Machine-learning estimates, not calculations

monoclinic HfO2, interstitial Ni beside an extra, interstitial K atom by ML-estimated HSE06 => fixed-charge binding energy for K_i(+1) + Ni_i(+1) → K_i–Ni_i(+2) -0.14 eV
alpha-Al2O3 (R-3c), nearest-neighbour configuration of a single In atom replacing Al and P occupying one O site by ML-predicted HSE06 => binding energy in the neutral charge state 0.34 eV
4H-SiC, Sn_Si-O_i pair by ML-HSE06 => binding energy for all-neutral constituents -0.11 eV